Estimated by a model fitted to DFT

crystal	theory	remark	work of separation [J/m²]
bcc Nb(100)/L12 VRh₃(111) junction	estimated r2SCAN+rVV10	-	4.66
hexagonal Co(101̄0)/hexagonal YCu₅(101̄0) junction	estimated r2SCAN+rVV10	-	3.63
cubic YP(100)/tetragonal Nb₄O₅(101) junction	estimated r2SCAN+rVV10	-	1.97
hexagonal Ti(0001)/cubic GaSb(100) junction	estimated r2SCAN+rVV10	this method failed a lab check: work of separation	2.79
α-Ta(100)/CrB-type NiB(111) junction	estimated r2SCAN+rVV10	-	5.87
R-3m Bi4Se3(0001) on Cmcm V2B3(111)	estimated r2SCAN+rVV10	-	1.01
cubic PtSn₂(110)/orthorhombic Sb₂Se₃(100) junction	estimated r2SCAN+rVV10	this method failed a lab check: work of separation	0.45
L12 VRh₃(110)/orthorhombic Ca₂SnO₄(101) junction	estimated r2SCAN+rVV10	this method failed a lab check: work of separation	2.54
AlB2-type YbSi₂(112̄0)/monoclinic Ni₅Ge₃(100) junction	estimated r2SCAN+rVV10	-	3
I4/mcm Ta2Ni(110) on Fm-3m LaS(100)	estimated r2SCAN+rVV10	-	2.74
film of Ni(111) on TiSi₂(001) (C49 structure)	estimated r2SCAN+rVV10	this method has passed no lab check, and failed one on pairs that react	4.3
trigonal Ti₃O(0001)/delafossite PtCoO₂(0001) junction	estimated r2SCAN+rVV10	-	8.54
I41/amd LuPO4(100) on I4/mmm Bi2O2Te(112)	estimated r2SCAN+rVV10	-	0.69
P6/mmm YCu5(10-10) on I-42d CuAlS2(101)	estimated r2SCAN+rVV10	this method failed a lab check: work of separation	1.7
cubic CoAl(100)/hexagonal ScTe(101̄1) junction	estimated r2SCAN+rVV10	-	4.1
bct Pa(101)/rhombohedral Sr₂NBr(101̄1) junction	estimated r2SCAN+rVV10	this method failed a lab check: work of separation	1.75
film of Au(001) on AlPO₄(101̄2) (berlinite structure)	estimated r2SCAN+rVV10	this method failed a lab check: a work of adhesion's change between two substrates	0.39
cubic CaS(100)/trigonal Nd₂O₂S(0001) junction	estimated r2SCAN+rVV10	-	0.62
body-centered tetragonal In(101)/tetragonal BiOBr(001) junction	estimated r2SCAN+rVV10	this method failed a lab check: work of separation	0.3
cubic LaAlO₃(110)/olivine-type Ca₂GeO₄(010) junction	estimated r2SCAN+rVV10	-	1.64
RuAl(110) on TaC(001) (rock salt structure)	estimated r2SCAN+rVV10	this method has passed no lab check, and failed one on pairs that react	3.1
hexagonal NbN(101̄0)/tetragonal Ca₄Sb₂O(001) junction	estimated r2SCAN+rVV10	this method failed a lab check: work of separation	0.97
L12 HfIr₃(111)/β-Mg₂V₂O₇(001) junction	estimated r2SCAN+rVV10	this method failed a lab check: work of separation	1.48
cubic LaZn(110)/fcc Co(111) junction	estimated r2SCAN+rVV10	-	3.15
orthorhombic ScGe₂(010)/monoclinic NbTe₂(201̄) junction	estimated r2SCAN+rVV10	-	1.38
trigonal V₆C₅(0001)/hexagonal C(0001) junction	estimated r2SCAN+rVV10	-	0.42
film of La(001) on WSi₂(101) (molybdenum disilicide structure)	estimated r2SCAN+rVV10	this method has passed no lab check, and failed one on pairs that react	2.98
SiO₂(101) (P4₁2₁2)/ε-GaSe(0001) junction	estimated r2SCAN+rVV10	-	0.71
P6/mmm LaGa2(0001) on I4/mmm Cs2HgO2(001)	estimated r2SCAN+rVV10	this method failed a lab check: work of separation	0.44
trigonal Sc₂C(101̄0)/tetragonal AlInAs₂(112) [zincblende (110)] junction	estimated r2SCAN+rVV10	this method failed a lab check: work of separation	2.19
tetragonal ZrAl₃(101)/tetragonal WSi₂(001) junction	estimated r2SCAN+rVV10	-	3.19
body-centered tetragonal In(110)/anti-Ruddlesden-Popper Ca₄P₂O(001) junction	estimated r2SCAN+rVV10	this method failed a lab check: work of separation	0.8